Surrogate-model predictions

{"compound": "tetragonal MgF2(110) with a cubic ScNiSb(110) overlayer", "method": "surrogate r2SCAN+rVV10", "work of separation [J/m²]": 0.52}
{"compound": "monoclinic Ga2O3(100) with a CrB-type NiB(110) overlayer", "method": "surrogate r2SCAN+rVV10", "remark": "this method failed a lab check: work of separation", "work of separation [J/m²]": 1.06}
{"compound": "hexagonal GaS(0001) with a 413 MAX phase AlTi4N3(0001) overlayer", "method": "surrogate r2SCAN+rVV10", "remark": "this method failed a lab check: work of separation", "work of separation [J/m²]": 1.89}
{"compound": "cubic YIr2(100) with an orthorhombic Cr3C2(001) overlayer", "method": "surrogate r2SCAN+rVV10", "work of separation [J/m²]": 4.46}
{"compound": "cubic SnF3(110) with a TaN(10-10) (P-6m2) overlayer", "method": "surrogate r2SCAN+rVV10", "remark": "this method failed a lab check: work of separation", "work of separation [J/m²]": 1.05}
{"compound": "Ta(110) on MgB-ended MgB2(10−14) (aluminium diboride structure)", "method": "surrogate r2SCAN+rVV10", "remark": "this method has passed no lab check, and failed one on pairs that react", "work of separation [J/m²]": 3.4}
{"compound": "Ti(0001) on RhSi(110) (FeSi structure)", "method": "surrogate r2SCAN+rVV10", "remark": "this method has passed no lab check, and failed one on pairs that react", "work of separation [J/m²]": 4.28}
{"compound": "I41/amd Mo2N(101) on P-6m2 NbN(10-10)", "method": "surrogate r2SCAN+rVV10", "work of separation [J/m²]": 3.43}
{"compound": "P-AuBr(001) with a cubic TiIr3(100) overlayer", "method": "surrogate r2SCAN+rVV10", "remark": "this method failed a lab check: work of separation", "work of separation [J/m²]": 1.11}
{"compound": "tetragonal BaTiO3(110) with a half-Heusler LiZnN(110) overlayer", "method": "surrogate r2SCAN+rVV10", "work of separation [J/m²]": 1.22}
{"compound": "tetragonal BaS3(100) with an InSe(0001) (P63/mmc) overlayer", "method": "surrogate r2SCAN+rVV10", "work of separation [J/m²]": 0.32}
{"compound": "bcc Li(110) with a cubic YPd3(110) overlayer", "method": "surrogate r2SCAN+rVV10", "work of separation [J/m²]": 2.59}
{"compound": "Ru(0001)–YSi(111) interface", "method": "surrogate r2SCAN+rVV10", "remark": "this method has passed no lab check, and failed one on pairs that react", "work of separation [J/m²]": 3.56}
{"compound": "monoclinic Ta2O5(110) with a fcc Rh(100) overlayer", "method": "surrogate r2SCAN+rVV10", "remark": "this method failed a lab check: work of separation", "work of separation [J/m²]": 1.44}
{"compound": "L12 NbIr3(100) with a cubic HoTl(110) overlayer", "method": "surrogate r2SCAN+rVV10", "work of separation [J/m²]": 4.23}
{"compound": "CsCl-type LiTl(100) with a tetragonal WSi2(101) overlayer", "method": "surrogate r2SCAN+rVV10", "work of separation [J/m²]": 1.84}
{"compound": "Sr(111) on B2O3(01−11) (trigonal boria structure)", "method": "surrogate r2SCAN+rVV10", "remark": "this method failed a lab check: a work of adhesion's change between two substrates", "work of separation [J/m²]": 0.54}
{"compound": "Pbcn W2C(101) on Imm2 SrSi6N8(110)", "method": "surrogate r2SCAN+rVV10", "remark": "this method failed a lab check: work of separation", "work of separation [J/m²]": 3.79}
{"compound": "rhombohedral CaPtF6(01-12) with a tetragonal CuGaS2(101) overlayer", "method": "surrogate r2SCAN+rVV10", "work of separation [J/m²]": 0.56}
{"compound": "Cd(0001)–YOF(0001) interface", "method": "surrogate r2SCAN+rVV10", "remark": "this method failed a lab check: a work of adhesion's change between two substrates", "work of separation [J/m²]": 0.38}
{"compound": "orthorhombic GeS(100) with a cubic BN(110) overlayer", "method": "surrogate r2SCAN+rVV10", "work of separation [J/m²]": 0.39}
{"compound": "cubic CaS(100) with a cubic ScS(100) overlayer", "method": "surrogate r2SCAN+rVV10", "remark": "this method failed a lab check: work of separation", "work of separation [J/m²]": 0.26}
{"compound": "cubic Ge(111) with a L12 Ni3Si(110) overlayer", "method": "surrogate r2SCAN+rVV10", "remark": "this method failed a lab check: work of separation", "work of separation [J/m²]": 3.33}
{"compound": "cubic MgAg(110) with a tetragonal W2B(101) overlayer", "method": "surrogate r2SCAN+rVV10", "work of separation [J/m²]": 2.99}
{"compound": "rhombohedral CuAlO2(11-20) with a cubic KBr(100) overlayer", "method": "surrogate r2SCAN+rVV10", "work of separation [J/m²]": 0.63}
{"compound": "hexagonal NbAu2(11-20) with a cubic V3Si(100) overlayer", "method": "surrogate r2SCAN+rVV10", "work of separation [J/m²]": 3.85}
{"compound": "F-43m TiPtGe(110) on Pca21 ZrO2(110)", "method": "surrogate r2SCAN+rVV10", "work of separation [J/m²]": 2.18}
{"compound": "cubic AgBr(100) with a tetragonal SnO2(110) overlayer", "method": "surrogate r2SCAN+rVV10", "work of separation [J/m²]": 0.73}
{"compound": "TiN(001) on KMgF3(110) (cubic perovskite structure)", "method": "surrogate r2SCAN+rVV10", "remark": "this method failed a lab check: a work of adhesion's change between two substrates", "work of separation [J/m²]": 0.69}
{"compound": "I4/mcm Hf2Si(101) on I-42d CuInSe2(101)", "method": "surrogate r2SCAN+rVV10", "remark": "this method failed a lab check: work of separation", "work of separation [J/m²]": 2.21}
{"compound": "cubic CdTe(100) with an orthorhombic AlTaO4(010) overlayer", "method": "surrogate r2SCAN+rVV10", "work of separation [J/m²]": 0.55}
{"compound": "orthorhombic V3B4(001) with a tetragonal Y2BiO2(001) overlayer", "method": "surrogate r2SCAN+rVV10", "work of separation [J/m²]": 2.55}